Estimates from a network trained on simulations (not calculations).

SnO monolayer/VS₂ by ML-r2SCAN+rVV10 => unrelaxed work of separation W_sep 0.26 J m-2
GaSe monolayer/graphite by ML-r2SCAN+rVV10 => unrelaxed work of separation W_sep 0.28 J m-2
PdSe₂ monolayer/CoSi₂ (111) by ML-r2SCAN+rVV10 => unrelaxed work of separation W_sep 2.07 J m-2
SnS₂ monolayer/V (110) by ML-r2SCAN+rVV10 => unrelaxed work of separation W_sep 8.31 J m-2
SnS monolayer/Cu₃Au (111) by ML-r2SCAN+rVV10 => unrelaxed work of separation W_sep 0.95 J m-2
monolayer HfS2 on Bi(0001) by ML-r2SCAN+rVV10 => unrelaxed work of separation W_sep 0.29 J m-2
GeSe monolayer/Bi (0001) by ML-r2SCAN+rVV10 => unrelaxed work of separation W_sep 0.40 J m-2
MoTe₂ monolayer/Fe (110) by ML-r2SCAN+rVV10 => unrelaxed work of separation W_sep 1.43 J m-2